1. CaTiP2O8 (No. 146): ML-HSE high-frequency relative permittivity 3.2
2. HgAg2SiTeS3 (No. 8): ML-r2SCAN and r2SCAN+rVV10 high-frequency relative permittivity 7.9
3. Y13Nd6Ac13O48 (No. 15): ML-r2SCAN and HSE06 high-frequency relative permittivity 3.8
4. Sr2HgO2Cl2 (C2/m): ML-HSEsol high-frequency relative permittivity 3.2
5. MgMo3O7 (Pnma): ML-r2SCAN+U and HSE06 high-frequency relative permittivity 5.5
6. Al4Ga2O9 (No. 51): ML-r2SCAN+U and HSE06 high-frequency relative permittivity 3.2
7. Ni2VSr3C2O11 (No. 140): ML-HSE high-frequency relative permittivity 3.6
8. TlCeSeSCl2 (No. 160): ML-r²SCAN ion-clamped dielectric constant (r²SCAN) 5.7
9. In3LiP2S2 (No. 115): ML-HSE high-frequency relative permittivity 6.5
10. Al2Sr3Ba3Se8Cl2 (No. 62): ML-HSE high-frequency relative permittivity 4.6
11. Y3Nd5O12 (No. 24): ML-r²SCAN high-frequency relative permittivity 3.9
12. Zn3Al2Rb3K3F18 (No. 107): ML-r2SCAN+U and HSE06 high-frequency relative permittivity 2.0
13. K2Na4W3Se12 (I-42m): ML-HSE high-frequency relative permittivity 5.1
14. C2H6ON2 (No. 14): ML-r2SCAN and r2SCAN+rVV10 high-frequency relative permittivity 2.5
15. InCa3Po4Cl (No. 140): ML-r2SCAN and r2SCAN+rVV10 high-frequency relative permittivity 8
16. In31SbO48 (R3): ML-HSE high-frequency relative permittivity 4.3
17. K2SbB3O8 (P21/c): ML-HSE high-frequency relative permittivity 2.6
18. AgVPr3BaSb9S22 (No. 11): ML-r²SCAN ion-clamped dielectric constant (r²SCAN) 9
19. HfTl2Se3 (No. 11): ML-r2SCAN and r2SCAN+rVV10 high-frequency relative permittivity 9
20. Hf3Nd4O12 (No. 2): ML-HSE high-frequency relative permittivity 4.0
21. AuZnBeRbSe4 (No. 123): ML-HSE high-frequency relative permittivity 5.8
22. MoNSeO7 (No. 2): ML-HSE high-frequency relative permittivity 3.3
23. Sc2GaN3 (No. 156): ML-r²SCAN ion-clamped dielectric constant (r²SCAN) 7.9
24. InPrH6 (No. 166): ML-HSE high-frequency relative permittivity 6.1
25. Ti2MnS6 (No. 162): ML-HSE06, on the structure from r2SCAN+rVV10 high-frequency dielectric constant (HSE06) 14
26. CaMoO4 (P21/c): ML-HSE high-frequency relative permittivity 3.1
27. PtS2O7 (P21/c): ML-r2SCAN and HSE06 high-frequency relative permittivity 2.9
28. MoY2O6 (No. 115): ML-r²SCAN high-frequency relative permittivity 4.0
29. Ga2Sc2LiSbO9 (No. 146): ML-HSE high-frequency relative permittivity 3.8
30. NpScCsS5 (No. 63): ML-r2SCAN and r2SCAN+rVV10 high-frequency relative permittivity 6.0
31. Ga9ZnAs9S (No. 160): ML-r2SCAN and r2SCAN+rVV10 high-frequency relative permittivity 11
32. La2Ge4CN6 (No. 62): ML-HSE high-frequency relative permittivity 5.9